Predictions of a model fitted to DFT for real and hypothetical materials

formula, space group, system, method, result
K₄FeTe₃Pd₃S₆, Cc, temperature: 300, ML-r2SCAN, mean lattice thermal conductivity with one isotope of each element at 300 K by the Boltzmann equation in r2SCAN 0.46 W/(m K)
calcium tetraborate, Cmcm, -, ML-r2SCAN, mean lattice thermal conductivity with one isotope of each element at 300 K by the Boltzmann equation in r2SCAN 14.5 W/(m K)
Ca₁₀As₂S₇, C2/m, -, ML-r2SCAN, mean lattice thermal conductivity with one isotope of each element at 300 K by the Boltzmann equation in r2SCAN 4.1 W/(m K)
NpSc₂IBr₃O₄, C2/m, -, ML-r²SCAN+rVV10, mean lattice thermal conductivity with one isotope of each element at 300 K by the Boltzmann equation in r2SCAN 2.73 W/(m K)
magnesium thioaluminate, Pc, -, ML-r2SCAN, mean lattice thermal conductivity with one isotope of each element at 300 K by the Boltzmann equation in r2SCAN 9.3 W/(m K)
CIPS, Cc, -, ML-r²SCAN+rVV10, mean lattice thermal conductivity with one isotope of each element at 300 K by the Boltzmann equation in r2SCAN 2.63 W/(m K)
As₂FeWO₆, P2₁3, T/K = 300, ML-r²SCAN+U, isotopically pure lattice thermal conductivity 1.15 W/(m K)
Rb₆PtTe₂, Pm, temperature: 300, ML-r²SCAN+rVV10, mean lattice thermal conductivity with one isotope of each element at 300 K by the Boltzmann equation in r2SCAN 0.42 W/(m K)
RbBa₂Ni₂F₉, Cmcm, T/K = 300, ML-r²SCAN+U, isotopically pure lattice thermal conductivity 1.29 W/(m K)
ordered LaI₁.₅Cl₁.₅, P-6, -, ML-r2SCAN, mean lattice thermal conductivity with one isotope of each element at 300 K by the Boltzmann equation in r2SCAN 0.91 W/(m K)
Ge2S3, Pnma, at 300 K, ML-r²SCAN+rVV10, isotopically pure lattice thermal conductivity 3.3 W/(m K)
La₉Gd₃V₁₂FeO₄₉, Pc, T/K = 300, ML-r2SCAN, isotopically pure lattice thermal conductivity 1.81 W/(m K)